Estimates, from a fitted model

# ML-estimated electron affinity [eV]; ML-estimated formation enthalpy [eV/atom]; ML-estimated low-frequency dielectric constant
Si2.25Sn0.75Sb4, 4.3 0.03 21
Sr2GeP2, 2.6 -0.99 16
K0.3Ag0.7HgSb, 3.7 -0.12 22
CsSnNbS5, 3.7 -0.98 18
PCl3Br2, 3.9 -0.61 4.6
Sr2MgSb2, 2.4 -1.03 15
ordered Cl0.5Br0.5C2NO, 3.6 -0.12 4.0
ClH6NGeO3, 2.5 -1.03 5.4
Zn2.29Cd0.71P2, 3.7 -0.32 20
Cs3BaAsF10, 1.3 -3.07 6.0
La10Er8.1Y0.9S27, 4.1 -2.41 21
Al1.4Ga0.6O3, 2.0 -3.11 11
yttrium(III) selenide (Y2Se3), 3.4 -2.14 14
Y2SbP2S5, 3.7 -1.28 14
CH5N2GeBr3, 3.5 -0.42 4.8
RbSnCl3, 2.7 -1.59 15